Machine-learning estimates for known or invented materials (not first-principles results).

When Ca4PdC2 (Cmcm) is calculated with ML-r²SCAN, the ρ_calc is 3.15 g/cm^3.
We ran ML-r²SCAN on Sc6CoCu (I4/mmm) and found that its v_F,rms is 2.52 ×10⁵ m/s.
We ran ML-HSE06+SOC on the interface of In0.3125Ga0.6875As with Al0.25Ga0.75As0.9375Sb0.0625, (001) orientation, at the in-plane lattice constant of Al0.5625Ga0.4375P and found that its predicted bandgap of Al0.25Ga0.75As0.9375Sb0.0625 is 1.40 eV.
When BaPd5P (P4/mmm) is calculated with ML-r²SCAN, the R(450 nm) is 46.5 %.
We ran ML-r²SCAN on SrNi2Y10 (Cmcm) and found that its interband contribution to ε_2 at 1.5 eV is 21.7.
When ordered Mg2PtIn0.5Ga0.5 (P-6m2) is calculated with ML-r²SCAN, the interband contribution to ε_2 at 3 eV is 10.4.
We ran ML-r²SCAN on La5Pt2Bi (I4/mcm) and found that its interband contribution to ε_2 at 1.5 eV is 20.4.
We ran ML-r²SCAN on Be6ZnC2N2 (R-3m) (300 K) and found that its phonon thermal conductivity for a grain size of 100 nm is 12.2 W/m-K.
When Zr2Te4CoB4 (Fmmm) is calculated with ML-r²SCAN, the single-crystal elastic constant C66 is 48.9 GPa.
We ran ML-r²SCAN on La2Ag4Mg3Al (P-4m2) and found that its T_Debye is 169 K.
We ran ML-r²SCAN on YMgPdAg (R3m) and found that its volume per atom is 20.8 Å³ per atom.
When Na3HTe (Pnma) is calculated with ML-r²SCAN, the E_g (r2SCAN, no SOC) is 3.25 eV.